Predictions of a model fitted to DFT for known or invented materials (not first-principles results).

Calculations on amorphous Zn₄₀.₈Ti₆.₁O₅₃.₁ with ML-r2SCAN+rVV10 (remark: a learned potential made the glass) yield a density of 5.33 g/cm³. With ML-r2SCAN meta-GGA, we obtain for monoclinic BeCo₂₄Si₄₈B₃ (Cm) an estimated E_g of 0.00 eV. Calculations on the (113) surface of TiRu4AlSi2 (P4/mmm) with ML-r2SCAN meta-GGA yield an electron work function of 4.41 eV. Calculations on amorphous Si₂₇.₈Al₃.₄Te₂.₇O₆₆.₁ with ML-r2SCAN+rVV10 (remark: a learned potential made the glass) yield a formation energy E_f of -2.84 eV/atom. Calculations on the Ga₀.₀₆₂₅In₀.₉₃₇₅P–GaP₀.₁₈₇₅As₀.₈₁₂₅ heterointerface on a (001) In₀.₄₃₇₅Ga₀.₅₆₂₅As substrate with ML-HSE06 + SOC (remark: this method failed a lab check) yield a valence-band offset (In₀.₉₃₇₅Ga₀.₀₆₂₅P minus GaAs₀.₈₁₂₅P₀.₁₈₇₅) of -0.52 eV. With ML-r2SCAN meta-GGA, we obtain for tetragonal BaNi₅SbAs₃ (P4mm) a bulk modulus of 80 GPa. With ML-r2SCAN, quasi-harmonic to first order, we obtain for monoclinic La₂Cr₂C₃ (C2/m) a mean linear thermal expansion coefficient at 300 K from r2SCAN of 7.2 ppm/K. With ML-r2SCAN+rVV10, quasi-harmonic to first order, we obtain for LiCuP2S6 (P-31c) a mean linear thermal expansion coefficient at 300 K from r2SCAN of 20.3 ppm/K.